Estimates for ideal, clean interfaces

In (101) grown on AgCuS (110) / surrogate r2SCAN+rVV10 (remark: this method failed a lab check: work of separation) / ideal work of separation: 1 J m⁻²
CuCl (110) grown on La2Hf2O7 (110) / surrogate r2SCAN+rVV10 / ideal work of separation: 0.6 J m⁻²
Ca2Si (001) grown on CaMgC2O6 (10-14) / surrogate r2SCAN+rVV10 / ideal work of separation: 0.9 J m⁻²
MoN (10-10) grown on rhombohedral BaTiO3 (11-20) / surrogate r2SCAN+rVV10 (remark: this method failed a lab check: work of separation) / ideal work of separation: 2.1 J m⁻²
Ag3PO4 (100) grown on PtGeSe (010) / surrogate r2SCAN+rVV10 / ideal work of separation: 1.2 J m⁻²
R3m MoS2(0001) on I-42m Ag2ZnSnS4(001) / surrogate r2SCAN+rVV10 / ideal work of separation: 0.4 J m⁻²
P63/mmc Co(10-11) on P-3m1 Ag2F(01-11) / surrogate r2SCAN+rVV10 / ideal work of separation: 2 J m⁻²
AuSn (10-11) grown on SrHCl (001) / surrogate r2SCAN+rVV10 (remark: this method failed a lab check: work of separation) / ideal work of separation: 0.4 J m⁻²
SrHg (110) grown on CaBr2 (010) / surrogate r2SCAN+rVV10 (remark: this method failed a lab check: work of separation) / ideal work of separation: 0.4 J m⁻²
HfGe2 (010) grown on Dy (10-10) / surrogate r2SCAN+rVV10 / ideal work of separation: 3 J m⁻²
LiTa3O8 (110) grown on BaSnO3 (110) / surrogate r2SCAN+rVV10 / ideal work of separation: 1.1 J m⁻²
I4/mcm Ta2Si(112) on Fddd TiSi2(010) / surrogate r2SCAN+rVV10 / ideal work of separation: 4.6 J m⁻²
BeTe (110) grown on CdSnP2 (100) / surrogate r2SCAN+rVV10 / ideal work of separation: 0.5 J m⁻²
BaF2 (111) grown on CeO2 (110) / surrogate r2SCAN+rVV10 / ideal work of separation: 0.9 J m⁻²
P63/mmc WSe2(0001) on Aem2 Bi2TeO5(100) / surrogate r2SCAN+rVV10 / ideal work of separation: 0.3 J m⁻²
VNi3 (112) grown on Au (111) / surrogate r2SCAN+rVV10 / ideal work of separation: 3.4 J m⁻²
Pm-3m Ni3Ge(111) on Im-3m Li(111) / surrogate r2SCAN+rVV10 / ideal work of separation: 2.1 J m⁻²
R-3m B6O(10-11) on Pnnm FeAs2(010) / surrogate r2SCAN+rVV10 / ideal work of separation: 2.8 J m⁻²
NbAu2 (10-11) grown on Pa (110) / surrogate r2SCAN+rVV10 / ideal work of separation: 3.7 J m⁻²
I-42d SiO2(110) on P21/c TaON(100) / surrogate r2SCAN+rVV10 / ideal work of separation: 2.8 J m⁻²
Pd3S (111) grown on VRh3 (110) / surrogate r2SCAN+rVV10 / ideal work of separation: 4.2 J m⁻²
Fd-3m ZrMo2(111) on Fd-3m LuIr2(111) / surrogate r2SCAN+rVV10 / ideal work of separation: 6.2 J m⁻²
Pm-3n Nb3Au(111) on P4/nmm TaMoN(001) / surrogate r2SCAN+rVV10 / ideal work of separation: 2.5 J m⁻²
ZrGe (010) grown on Y3TaO7 (100) / surrogate r2SCAN+rVV10 (remark: this method failed a lab check: work of separation) / ideal work of separation: 2 J m⁻²